Output of a DFT surrogate for materials that may not exist

Task: estimate the ML-r2SCAN result for the (100) surface of Ag4TeRh3 (space group I4/mmm).
Answer: electron work function 4.52 eV

Task: estimate the ML-r2SCAN result for ZrSi on H-terminated diamond(110).
Answer: interfacial energy γ 1.09 J/m^2

Task: estimate the ML-r2SCAN+D3 result for glassy As₃₁Te₆₉ (remark: a learned potential made the glass).
Answer: estimated E_gap (excl. tail states) 0.93 eV

Q: What does ML-r2SCAN+rVV10 with HSE06 band edges give for a C2/m Nb₆C₅(110)/I4/mmm PbF₄(001) stack (remark: this method failed a lab check)?
A: The Schottky barrier Φ_n is -0.07 eV.

Q: What does ML-r2SCAN+rVV10 give for AgF₂O₆Se₂ (space group P1̄)?
A: The shear elastic modulus is 10.9 GPa.

Q: What does ML-r2SCAN give for TiZnZr₂ (space group I4̄m2)?
A: The estimated E_gap is 0.00 eV.

Q: What does ML-HSE06 give for O₅SeW (space group P2₁/m)?
A: The clamped-ion dielectric permittivity ε(∞) is 4.11.

Task: estimate the ML-DD-RSH-CAM result for interstitial H in Rb2Pt(CN)4 (space group Imma) (remark: further charges may be stable).
Answer: ε(0/-1) − E_v 4.72 eV

Task: estimate the ML-r2SCAN+rVV10 with HSE06 band edges result for a C2/m Pt₃Si(111̄)/Fm3̄m Li₂O(111) stack, coincidence cell 2 (remark: this method failed a lab check).
Answer: Schottky barrier Φ_n 4.20 eV

Task: estimate the ML-r2SCAN result for BaBrLa₄Sr₂(1̄11) surface (space group P1̄).
Answer: surface energy per unit area 0.48 J/m^2

Q: What does ML-r2SCAN+U give for HI₃Zn₂ (space group P2/m)?
A: The shear elastic modulus is 6.4 GPa.

Q: What does ML-r2SCAN give for Ba₂In₇Pd(101) surface (space group P4̄m2)?
A: The electron work function is 3.23 eV.

Task: estimate the ML-r2SCAN with HSE06 band edges result for the N_O defect in Mo₂O₅Zn (space group Pbcn) (under the most favorable growth conditions for the defect) (remark: further charges may be stable).
Answer: defect formation energy at mid-gap 1.19 eV

Task: estimate the ML-r2SCAN result for As₄Ba₂Ni(110) surface (space group Imma).
Answer: electron work function 3.18 eV

Q: What does an ML model of a learned potential give for glassy Ge₁₉As₃₇Te₁₂Se₃₂?
A: The mass per unit volume is 4.54 g/cm³.

Task: estimate the ML-r2SCAN result for BeHgSi2Sb4 (space group I-4).
Answer: estimated E_gap 0.53 eV